Surrogate-model predictions

[ML-predicted HSE06] zinc-blende SiGe (space group F-43m), Sn_Ge-V_Si complex, an ordered alloy: binding energy for all-neutral constituents = 0.78 eV
[ML-predicted HSE06] wurtzite GaN, nearest-neighbor pair of a K_i interstitial and Ge on the Ga site: binding energy of the pair in charge state +2 = -0.44 eV
[ML-HSE06] 4H-SiC, Be_i defect in the first coordination shell of B substituting for Si: binding energy of the complex formed via B_Si(-1) + Be_i(+2) → B_Si–Be_i(+1) = 2.59 eV
[ML-predicted HSE06] rutile TiO2, complex of a Ga atom occupying a Ti site and Na at a Ti site: binding energy of the -2 complex = 0.29 eV
[estimated HSE06] α-quartz SiO2, zirconium at a silicon site beside a Zn_Si substitution: binding energy at E_F = the valence band's top = 0.58 eV
[ML-predicted HSE06] germanium, complex of substitutional As on the Ge sublattice and a C atom at an interstitial site: pair binding energy for a Fermi level at the conduction band's bottom = 0.76 eV
[ML-estimated HSE06] diamond cubic Si, 1NN complex of Al at a site normally held by Si with Sr substituting for Si: binding energy of the neutral pair = 1.59 eV
[ML-HSE06] beta-Ga2O3 (space group C2/m), Hf on Ga's site next to interstitial Cl: charge-neutral pair binding energy = 1.45 eV